Rough figures, taken from calculations and perturbed at random.

The approximate dielectric-dependent hybrid+SOC functional places the conduction band offset of SrZr0.75Sn0.25O3 with respect to PbHfO3 for the junction between PbHfO3 and SrZr0.75Sn0.25O3, coherently strained to (001)-oriented PbHfO3 (remark: this method failed a lab check: barrier for electrons) at about 1.3 eV.
The conduction band offset of ZnTe with respect to Zn0.875Cd0.125Se0.4375Te0.5625 obtained with approximate HSE06+SOC for the junction between Zn0.875Cd0.125Se0.4375Te0.5625 and ZnTe, coherently strained to (001)-oriented ZnTe is 0.43 eV.
With approximate HSE06, the (0/+) level relative to the valence band maximum for a complex of La incorporated on the Hf sublattice and H in an interstitial position in monoclinic HfO2 is 0.41 eV.
Question: For the In-on-Ge defect in atomic layer 3 (site 4, next to 2 Ge and 2 Si atoms) of the Si0.5Ge0.5/amorphous Ti0.50(Si,Ge)0.50 junction, sample 9, what is the electron barrier height shift in approximate HSE06+SOC? Answer: about 0.4 eV.
With exchange and correlation described by approximate r2SCAN, the energy change on moving the impurity from bulk germanium to the interface for an interfacial In_Ge or In_Si defect in the Ge/Si(110) heterostructure (1.59×10¹⁴ cm⁻²) is 0.1 eV.
At the approximate HSE06 level, the valence band offset of In0.5Ga0.5As with respect to InP for the interface of In0.5Ga0.5As grown on (001) InP is 0.35 eV.
This section concerns the Be–vacancy pair moving on the Ga sublattice in GaN (P63mc, wurtzite, q=-4) (remark: The guest and the vacancy have formal charges of one sign, so they may repel, and be kept together only by the definition), whose migration barrier within the (0 0 1) plane in approximate r2SCAN is about 2.1 eV.
This section concerns an interstitial fluorine impurity at the film-substrate interface of Si0.5Ge0.5 on Ge(001) (1.55×10¹⁴ cm⁻²) (remark: the alloy is an ordered stand-in), whose segregation energy from bulk Si0.5Ge0.5 in approximate HSE06 is -0.1 eV.
As for monolayer MoSe2 on V(100) (remark: the sheet didn't stay whole), the Wad (unrelaxed) with approximate r2SCAN+rVV10 comes out at 3.6 J m⁻².
We report the approximate r2SCAN+rVV10 work of separation (WoS) for Sn(100)/SiC(11−20) (4H structure) (remark: this method failed its lab check) as about 1.87 J m⁻².
Our approximate r2SCAN estimate of the upper bound for the barrier height of long-range 3-D migration for interstitial Cl (Cl_i) diffusion in AlN (P63mc, wurtzite, q=-1) (remark: r2SCAN's barrier changed by +0.32 eV from the smaller supercell to the larger, so it may not be converged in the cell's size) is 2.40 eV.
The predicted conduction band offset of AlSb with respect to In0.8125Al0.1875As for In0.8125Al0.1875As/AlSb on GaSb(110), using approximate HSE06+SOC, is about 1.0 eV.
The approximate r2SCAN prediction for the highest saddle-point energy for solute jumps of the S–vacancy pair moving on the O sublattice in MgO (Fm-3m, rock-salt, q=0) is 4.7 eV.
The approximate HSE06 value of the metastable (3+/4+) level's depth below the conduction band minimum for a complex of Ge incorporated on the Ga sublattice and S incorporated on the O sublattice in monoclinic Ga2O3 is about 4.3 eV.
System: trigonal HfTe2(0001) deposited on tetragonal TeO2(110) (remark: this method failed a lab check: a barrier's change between two metals on one substrate); functional: approximate r2SCAN+rVV10 with HSE06 band edges; electron injection barrier: about 3.17 eV.
Our approximate r2SCAN estimate of the grain boundary segregation free energy for B in W at 600 K is about -3.75 eV.
